Q: What does ML-DFT-r2SCAN give for CuAlS2 (space group P-4m2) (remark: without LO-TO splitting)?
A: The ω_max(Γ) is 458 cm⁻¹.

Q: What does ML-DFT-HSE06 give for BiCdNbCa₂O₁₀ (space group Cc, No. 9)?
A: The high-frequency dielectric constant ε∞ is 4.14.

Q: What does ML-r²SCAN+D3 give for a-Si₀.₀₉As₀.₂₉Se₀.₃₉S₀.₂₃ (remark: a learned potential made the glass)?
A: The estimated Eg excluding tail states is 1.97 eV.

Task: estimate the ML-DFT-r2SCAN result for a (001)-oriented surface of HfPt₅P (hafnium platinum phosphide) (space group P4/mmm, No. 123).
Answer: adsorption energy of OOH calculated with the r²SCAN functional 3.32 eV